Estimated by a model fitted to DFT

| formula | symmetry | case | theory | remark | result |
|---|---|---|---|---|---|
| monoclinic HfO2 | P2_1/c | complex of a substitutional nitrogen impurity at the oxygen site and a substitutional beryllium impurity at the hafnium site | ML-HSE06 | - | association energy ((Be_Hf–N_O) (q = +5) from Be_Hf (q = +1) + N_O (q = +4), energy released on pairing) 3.62 eV |
| 4H-SiC | - | complex of a substitutional oxygen impurity at the carbon site and a substitutional nitrogen impurity at the silicon site | ML-predicted HSE06 | - | association energy ((N_Si–O_C) (q = +1) from N_Si (q = 0) + O_C (q = +1), energy released on pairing) 3.44 eV |
| zinc-blende InP | F-43m | Se on P's site next to interstitial Li | surrogate HSE06 | - | association energy ((Se_P–Li_i) (q = +2) from Se_P (q = +1) + Li_i (q = +1), energy released on pairing) -0.4 eV |
| alpha-quartz SiO2 | P3_221 | complex of a substitutional yttrium impurity at the silicon site and a substitutional hafnium impurity at the silicon site | ML-HSE06 | - | association energy ((Hf_Si–Y_Si) (q = +1) from Hf_Si (q = 0) + Y_Si (q = +1), energy released on pairing) 0.75 eV |
| 2H-MoS2 | - | complex of a substitutional scandium impurity at the molybdenum site and a substitutional scandium impurity at the molybdenum site | surrogate HSE06 | shallow levels aren't counted | (2−/3−) charge transition level above the VBM 1.04 eV |
| wurtzite ZnO | P63mc | vacancy of Zn next to interstitial Cl | surrogate HSE06 | - | association energy (Fermi energy at the conduction band edge, energy released on pairing) 2.58 eV |
| zinc-blende GaAs | F-43m | Sc on Ga's site next to interstitial Cu | ML-predicted HSE06 | - | association energy ((Sc_Ga–Cu_i) (q = -1) from Sc_Ga (q = 0) + Cu_i (q = -1), energy released on pairing) 0.23 eV |
| α-Al2O3 | - | complex of a substitutional nitrogen impurity at the oxygen site and a substitutional gallium impurity at the aluminum site | ML-estimated HSE06 | - | association energy ((Ga_Al–N_O) (q = +3) from Ga_Al (q = 0) + N_O (q = +3), energy released on pairing) 0.23 eV |